Approximate values: calculated results with some random noise added.

The approximate DFT-r2SCAN result for the (+/0) defect level above the top of the valence band of B vacancy in cubic BAs (F-43m) (remark: at or just beyond a band edge in HSE06) is about -0.31 eV.
In approximate DFT-HSE06, the (+/0) defect level above the top of the valence band associated with a defect pair of Ga on the In site and Ga on the In site (GaIn–GaIn) in bixbyite diindium trioxide is about 0.87 eV.
If you need the (−/2−) defect level above the top of the valence band for a defect pair of a lattice vacancy and substitutional Sb (VGe–SbGe) in diamond-cubic germanium, approximate DFT-r2SCAN gives 0.42 eV.
For a defect pair of an O-site vacancy and Ti on the Hf site (VO–TiHf) in zircon-type hafnium(IV) silicate, approximate DFT-r2SCAN gives the (+/0) defect level above the top of the valence band as about 2.4 eV.
Within the approximate PBE0 approximation, the (2+/+) defect level above the top of the valence band for a defect pair of Y on the Hf site and La on the Hf site (YHf–LaHf) in ferroelectric orthorhombic hafnium(IV) oxide (remark: the host may rearrange around La_Hf–Y_Hf(+2); the host may rearrange around La_Hf–Y_Hf(+1)) takes the value 0.47 eV.
Method: approximate DFT-HSE06; property: (0/2−) defect level above the top of the valence band; structure: a defect pair of interstitial H and a N antisite on the O site (H<sub>i</sub>–N<sub>O</sub>) in sinoite (disilicon dinitride oxide); value: about 5.76 eV.
Note that the approximate DFT-HSE06 (0/−) defect level above the top of the valence band for a defect pair of interstitial O and S on the C site (O<sub>i</sub>–S<sub>C</sub>) in 4H-carborundum (remark: at or just beyond a band edge in HSE06) is about 3.75 eV.
The (−/4−) defect level above the top of the valence band obtained with approximate PBE0 for a defect pair of a Zr-site vacancy and Hf on the Zr site (VZr–HfZr) in monoclinic zirconium(IV) oxide (remark: the host may rearrange around Hf_Zr–v_Zr(-1); Hf_Zr–v_Zr can rearrange into a lower defect) is about 2.45 eV.
If approximate DFT-HSE06 is used for a defect pair of Mg on the B site and a B antisite on the N site (MgB–BN) in h-boron nitride (P6<sub>3</sub>/mmc), the resulting (+/0) defect level above the top of the valence band is about 2.1 eV.
Our approximate DFT-r2SCAN estimate of the (2−/3−) defect level above the top of the valence band for a defect pair of a Ga-site vacancy and Fe on the Ga site (VGa–FeGa) in α-gallium mononitride is 1.70 eV.
Turning to B on C's site next to a vacancy of C in 4H-SiC (P63mc), the approximate DFT-r2SCAN (+/0) defect level above the top of the valence band amounts to about 1.60 eV.
The approximate DFT-r2SCAN functional places the (+/0) defect level above the top of the valence band for a defect pair of Ti on the Hf site and Si on the Hf site (TiHf–SiHf) in o-hafnium(IV) oxide (Pca2<sub>1</sub>) at about 0.7 eV.
In approximate PBE0, the (4+/2+) defect level above the top of the valence band associated with a defect pair of a N-site vacancy and O on the N site (VN–ON) in β-trisilicon tetranitride (remark: O_N–v_N(+4) may not be converged; at or just beyond a band edge in HSE06) is about 0.4 eV.
In the case of a defect pair of interstitial F and Mg on the Si site (F<sub>i</sub>–Mg<sub>Si</sub>) in α-quartz silicon(IV) oxide (P3<sub>2</sub>21) (remark: Mg_Si–F_i(+2) can rearrange into a lower defect; the host may rearrange around Mg_Si–F_i(+2); Mg_Si–F_i(+1) can rearrange into a lower defect; the host may rearrange around Mg_Si–F_i(+1); Mg_Si–F_i can rearrange into a lower defect), the (2+/+) defect level above the top of the valence band from approximate PBE0 is about 1.38 eV.
Evaluating the (+/−) defect level above the top of the valence band for a defect pair of a Zn-site vacancy and P on the Te site (VZn–PTe) in sphalerite zinc telluride (remark: the host may rearrange around P_Te–v_Zn(+1); P_Te–v_Zn can rearrange into a lower defect) with approximate DFT-r2SCAN gives about 0.57 eV.
The (+/0) defect level above the top of the valence band that approximate DFT-HSE06 assigns to Ag on the Zn site (AgZn) in zinc-blende ZnS (F-43m) is -0.5 eV.
Estimated (0/−) defect level above the top of the valence band for a defect pair of a B-site vacancy and C on the B site (VB–CB) in cubic boron nitride (approximate DFT-r2SCAN): about 1.8 eV.
